Estimated by a model fitted to DFT

crystal; functional; ideal work of separation (W_sep) [J/m2]
Th(110) with a cubic La(111) overlayer; ML-predicted r²SCAN+rVV10; 2.04
LuIr2(110) with a VH2(110) overlayer; ML-predicted r²SCAN+rVV10; 3.89